Learned estimates of DFT results for materials that may not exist.

* Te2Mo3O12 (space group P63mc): ML-HSE06 estimated band-gap energy 2.78 eV
* interface between crystalline Ti₃ZrN₄ and a-HfO₂: ML-r2SCAN (remark: a learned potential made the glass; this method failed a lab check) effective work function of the metal on the dielectric 3.59 eV
* Li(110) coating on SiO₂(110) (rutile type): ML-r2SCAN+rVV10 (remark: this method failed a lab check) W_sep 1.73 J/m²
* BaSiAs2S6 (space group P21/c), interstitial H, in the growth that favours it most: ML-r2SCAN+rVV10 with HSE06 band edges (remark: further charges may be stable) formation energy for EF in the middle of the band gap 1.27 eV
* cubic ZnS(110)/MgCu2-type ZrW₂(100) interface: ML-r2SCAN+rVV10 (remark: this method failed a lab check) W_sep 2.84 J/m²
* Li₅Y₈Ba (space group C2/m), (001)-oriented surface: ML-r2SCAN surface formation energy 0.63 J/m²
* Rh₅VNb₂ (space group Pbam): ML-r2SCAN, from the Fermi surface ⟨ωp⟩ 3.09 eV
* Ga₁₀Mg₃Ge₃P₁₆ (space group P-43n): ML-r2SCAN high-frequency relative permittivity 9.1
* CrSi/Si(110) interface, with Ba segregation: ML-r2SCAN with HSE06 band edges (remark: this method failed a lab check) n-SBH 0.32 eV
* MnMo2Sn2 (space group P4/mbm): ML-r2SCAN bare plasma frequency ωpl 2.62 eV
* YMnNa₂F₈ (space group I-4m2), Mn and Na on each other's sites, charge: 0: ML-r2SCAN+U formation energy of a close antisite pair 1.77 eV
* CrNi (space group I-4m2): ML-r2SCAN formation energy from the elements 0.09 eV/atom